indium-germanium-arsenic glass (57 at.% In, 16 at.% Ge and 27 at.% As) by ML-r2SCAN+rVV10 (remark: a learned potential made the glass) -> formation energy -0.09 eV/atom
Zn-Hf-In-O glass (cation ratio Zn:Hf:In = 37:32:31) by ML-r2SCAN+rVV10 (remark: a learned potential made the glass) -> formation energy -2.43 eV/atom
Y29.8B16.8O20.3N33.1 glass by ML-r2SCAN+rVV10 (remark: a learned potential made the glass) -> formation energy -2.27 eV/atom
amorphous Zr39Hf32La29 oxynitride with 20% N by ML-r2SCAN+rVV10 (remark: a learned potential made the glass) -> formation energy -3.28 eV/atom
amorphous B33Ni67 at 1.719 g/cm³ by ML-r2SCAN+rVV10 (remark: a learned potential made the glass) -> formation energy 0.00 eV/atom
glassy yttrium-nickel-boron (78 at.% Y, 6 at.% Ni and 16 at.% B) by ML-r2SCAN meta-GGA (remark: a learned potential made the glass) -> formation energy -0.01 eV/atom
C:H glass (25 at.% H, ρ = 2.550 g/cm³) by ML-r2SCAN+rVV10 (remark: a learned potential made the glass) -> formation energy 0.39 eV/atom
Zr23.3Al19.1O22.5N35.2 glass by ML-r2SCAN+rVV10 (remark: a learned potential made the glass) -> formation energy -2.23 eV/atom